formula & space group & case & theory & result \\
\hline
Ag$_{2}$AlGaO$_{4}$ & P$\bar{3}$m1 & - & ML-r2SCAN & isotropic average of the lattice thermal conductivity tensor at 300 K without isotopic disorder (phonon Boltzmann equation, r2SCAN meta-GGA) 29.4 W/mK \\
SrGeTe$_{3}$ & P$\bar{3}$1m & 300 K & ML-r2SCAN+rVV10 & lattice thermal conductivity without isotope scattering 0.91 W/mK \\
SrCr2F6 & C2/m & at 300 K & ML-r2SCAN+U & lattice thermal conductivity without isotope scattering 1.93 W/mK \\
CeOS & P$\bar{1}$ & temperature: 300 & ML-r2SCAN+rVV10 & isotropic average of the lattice thermal conductivity tensor at 300 K without isotopic disorder (phonon Boltzmann equation, r2SCAN meta-GGA) 5.5 W/mK \\
Li$_{2}$BaMgTe$_{3}$ & R3m & - & ML-r2SCAN & isotropic average of the lattice thermal conductivity tensor at 300 K without isotopic disorder (phonon Boltzmann equation, r2SCAN meta-GGA) 3.00 W/mK \\
MgCdGeSe$_{4}$ & R$\bar{3}$m & 300 K & ML-r2SCAN+rVV10 & lattice thermal conductivity without isotope scattering 2.71 W/mK \\
SrBaSn$_{2}$Te$_{4}$ & P2/m & 300 K & ML-r2SCAN+rVV10 & lattice thermal conductivity without isotope scattering 0.95 W/mK \\
NbAlCu9Re6TeO36 & I212121 & at 300 K & ML-r2SCAN+U & lattice thermal conductivity without isotope scattering 1.86 W/mK \\
NaPaO3 & R-3c & at 300 K & ML-r2SCAN & lattice thermal conductivity without isotope scattering 3.7 W/mK \\
Ba3Hf6O12N2 & P-3 & at 300 K & ML-r2SCAN & lattice thermal conductivity without isotope scattering 3.06 W/mK \\
Ba$_{3}$Zn$_{2}$O$_{5}$ & P$\bar{1}$ & - & ML-r2SCAN & isotropic average of the lattice thermal conductivity tensor at 300 K without isotopic disorder (phonon Boltzmann equation, r2SCAN meta-GGA) 1.52 W/mK \\
AgSiBr$_{5}$ & C2/c & 300 K & ML-r2SCAN & lattice thermal conductivity without isotope scattering 0.310 W/mK \\
Cu$_{3}$ZrTeI$_{5}$ & P3$_{1}$ & temperature: 300 & ML-r2SCAN+rVV10 & isotropic average of the lattice thermal conductivity tensor at 300 K without isotopic disorder (phonon Boltzmann equation, r2SCAN meta-GGA) 0.61 W/mK \\
CdGeS$_{3}$ & Pbam & 300 K & ML-r2SCAN & lattice thermal conductivity without isotope scattering 2.35 W/mK \\
BiCo₂Se₅Y & Pm & at 300 kelvin & ML-r2SCAN+rVV10 & lattice thermal conductivity without isotope scattering 1.08 W/mK \\
GaC$_{5}$NH$_{5}$I$_{3}$ & P$\bar{1}$ & 300 K & ML-r2SCAN & lattice thermal conductivity without isotope scattering 0.84 W/mK \\
Li₂MgSiTe₄ & Pc & - & ML-r2SCAN & isotropic average of the lattice thermal conductivity tensor at 300 K without isotopic disorder (phonon Boltzmann equation, r2SCAN meta-GGA) 2.82 W/mK \\
RbCu2VSeS3 & Ama2 & - & ML-r2SCAN+rVV10 & isotropic average of the lattice thermal conductivity tensor at 300 K without isotopic disorder (phonon Boltzmann equation, r2SCAN meta-GGA) 0.82 W/mK \\
Rb$_{2}$As$_{2}$Ga & Fmmm & - & ML-r2SCAN+rVV10 & isotropic average of the lattice thermal conductivity tensor at 300 K without isotopic disorder (phonon Boltzmann equation, r2SCAN meta-GGA) 0.68 W/mK \\
AgCuPO4 & I-4 & at 300 K & ML-r2SCAN & lattice thermal conductivity without isotope scattering 2.06 W/mK \\
Sr$_{2}$VN$_{3}$ & C2/c & 300 K & ML-r2SCAN & lattice thermal conductivity without isotope scattering 2.20 W/mK \\
Cu$_{2}$GaAlSe$_{4}$ & I$\bar{4}$ & temperature: 300 & ML-r2SCAN & isotropic average of the lattice thermal conductivity tensor at 300 K without isotopic disorder (phonon Boltzmann equation, r2SCAN meta-GGA) 7.0 W/mK \\
CaMnSiS$_{4}$ & P$\bar{1}$ & temperature: 300 & ML-r2SCAN+rVV10 & isotropic average of the lattice thermal conductivity tensor at 300 K without isotopic disorder (phonon Boltzmann equation, r2SCAN meta-GGA) 1.38 W/mK \\
barium gadolinium tantalate (Ba$_{2}$GdTaO$_{6}$) & I4/m & 300 K & ML-r2SCAN & lattice thermal conductivity without isotope scattering 1.77 W/mK \\